Machine-learning estimates, not calculations

Q: What does surrogate DFT-r2SCAN give for diffusion of interstitial Sb in zinc sulfide (F-43m, cubic) (zinc-blende, q=-1)?
A: The migration barrier is 0.75 eV.